Machine-learning estimates, not calculations

According to ML-estimated HSE06, a complex of a nitrogen interstitial and yttrium on the hafnium site in monoclinic HfO2 (remark: shallow levels aren't counted) has a (−/0) level relative to the valence band maximum of 2.82 eV.